| crystal | theory | remark | effective work function [eV] |
|---|---|---|---|
| In on amorphous Al2O3 | ML-r2SCAN | a learned potential made the glass; this method failed a lab check | 3.9 |
| Co3W–a-ZrO2 interface | ML-r2SCAN | a learned potential made the glass; this method failed a lab check | 4.3 |
| crystalline NiAg–a-ZrO2 interface, with 4.5 O/nm² at the interface | ML-r2SCAN | a learned potential made the glass; this method failed a lab check | 5.2 |
| largely disordered AlIr–a-Al2O3 interface | ML-r2SCAN | a learned potential made the glass; this method failed a lab check | 4.3 |